Estimated by a model fitted to DFT

ML-predicted HSE06 run on alpha-Al2O3 (space group R-3c), C_O-Ni_Al pair finished: pair binding energy (C_O(-2) + Ni_Al(-2) → C_O–Ni_Al(-4)) = -0.54 eV
ML-predicted HSE06 run on monoclinic HfO2 (space group P21/c), C on O's site next to Li on Hf's site (remark: shallow levels aren't counted) finished: thermodynamic +5/+3 level above the valence band = 1.29 eV